Rough figures, taken from calculations and perturbed at random.

The energy of segregation to the interface from within InP obtained with approximate r2SCAN for substitutional Fe on the Ga or In site at the In0.5Ga0.5As/InP(001) heterointerface (1.43×10¹⁴ per cm²) is -0.03 eV.
In the approximate r2SCAN description of substitutional Si on the Al or Ga site at the Al0.25Ga0.75N/GaN(0001) heterointerface (2.85×10¹⁴ per cm²), the energy of segregation to the interface from within GaN is 0.03 eV.
What does approximate r2SCAN give for the E_rel (lowest found at r = 4.63 Å, q = -2, zero at the nearest pair) of a Sc atom occupying a Zr lattice site adjacent to a N atom occupying an O lattice site in baddeleyite (zirconium(IV) oxide)? about 0.08 eV.
Modelling Ge on La's site next to Hf on La's site in hexagonal La2O3 (P-3m1) (remark: the host may rearrange around Ge_La–Hf_La(0)) with approximate HSE06, one finds that the metastable transition level ε(0/−1) measured down from the CBM is 1.19 eV.
The approximate r2SCAN number for the 3D migration energy barrier Em of Hf migration by the vacancy mechanism in GaP (F-43m, zinc-blende, on Ga's site, paired with a vacancy of Ga, charge -2) is about 2.0 eV.
For a H interstitial defect adjacent to Be on a lattice site in cubic diamond (carbon), the binding energy of the complex (positive means attraction) for neutral pair from neutral constituents expected from approximate HSE06 is about 4.3 eV.
If you need the hole Schottky barrier for monoclinic Zn2V2O7(110) with a tetragonal ZrSiSe(001) overlayer (remark: this method failed a lab check: a barrier's change between two metals on one substrate), approximate r²SCAN+rVV10 with HSE06 band edges gives 2.4 eV.
For reference, the approximate r2SCAN segregation energy at the most favorable site for Ru in Au at 750 K is -0.09 eV.
